1. W(110) on ReB2(10−10) (rhenium diboride structure): ML-r2SCAN+rVV10 (remark: this method failed a lab check) reversible work per unit area to separate the interface into two free surfaces 5.77 J m⁻²
2. Ca₃ZnS₄ in I4̄2m: ML-r2SCAN, averaged at 300 K, over all directions average effective mass of holes 2.22 m_0